Rough figures, taken from calculations and perturbed at random.

According to approximate r2SCAN meta-GGA, the energy barrier for migration within the (0 0 1) plane for N migration by the interstitial mechanism in WSe2 (P63/mmc, bulk 2H, charge 0, unpaired electrons: 1) equals about 2.5 eV.
Within approximate HSE06 with spin–orbit coupling, the barrier height for electrons going from Hg0.5625Zn0.4375S to ZnSe for Zn0.4375Hg0.5625S/ZnSe, (001) orientation, at the in-plane lattice constant of GaAs comes to about 1.34 eV.
This section concerns P for Si in the film (site 2, with 2 Ti and 4 Si as neighbours) at a contact of amorphous Ti0.50Si0.50 on Si, sample 8, whose impurity segregation energy from the bulk in approximate r²SCAN (Ansatz, on VASP's structure, force limit: 0.01) is about -0.43 eV.
Density functional theory with approximate r2SCAN meta-GGA puts the energy barrier for migration within the (0 0 1) plane for S migration by the interstitial mechanism in InGaAs2 (P-4m2, ordered zinc-blende, charge 0) at about 0.74 eV.
In this work, the barrier height for holes going from SiC to TlF for SiC(110) [F-43m] on an orthorhombic TlF(100) substrate at the approximate r²SCAN+rVV10 with HSE06 band edges level is 0.8 eV.
The Gibbs energy of GB segregation for K-doped hcp-Co at 800 K, according to approximate r2SCAN meta-GGA, is -1.5 eV.
What does approximate PBE0 give for the (+/-) thermodynamic transition level above the valence band edge of the K_i-Hf_Si associate in α-quartz silicon dioxide (P3221, trigonal) (remark: the host may rearrange around Hf_Si–K_i(-1))? about 7.0 eV.
